At the ML model of a dielectric-dependent hybrid + SOC level, the interface of PbHf0.75Ge0.25O3 with Na0.5Ag0.5TaO3, strained to SrGeO3 (001) (remark: this method failed a lab check) shows a valence band offset Ev(first layer) − Ev(second layer) of 0.40 eV. At the ML-r2SCAN+rVV10 with HSE06 band edges level, Te on Sb's site in InSbTe3 [Pnma] (remark: further charges may be stable) shows an E(1-/0) - E_VBM of 0.63 eV. At the ML-r²SCAN level, Hf3Mg2N [R3m, no. 160] shows a plasma energy ħω_p of 2.91 eV. According to ML-r2SCAN+rVV10, the (001) surface of SrMg2Te3 [Pnma] has an ionisation energy of 5.38 eV. At the ML-HSE level, Na2CaTb2Au2O10 [Cc] (remark: 4f levels left out) shows a predicted band gap of 3.32 eV. According to ML-r²SCAN, BaIr3ReSc [P-1, no. 2] has a plasma energy ħω_p of 2.89 eV. At the ML-r2SCAN+rVV10 level, amorphous (MgO)0.98(Al2O3)0.02 (remark: a learned potential made the glass) shows a mass per unit volume of 2.93 g/cc. At the ML-r2SCAN+rVV10 level, amorphous Al36Si32Zr32 oxide (remark: a learned potential made the glass) shows a formation energy E_f of -3.25 eV atom⁻¹. According to ML-r²SCAN, a MnSi/ZnO(0001) Schottky junction has an interfacial energy of 1.47 J m-2. At the ML-r²SCAN level, the interface between ScY and a-ZrO2 (remark: a learned potential made the glass) shows a rigid work of separation of 4.96 J m-2. At the ML-r²SCAN level, a LaS/AlAs(110) Schottky junction shows an interfacial energy of 0.62 J m-2. According to ML-HSE, Ag6GeO8S [I41/amd, no. 141] has a predicted band gap of 0.81 eV.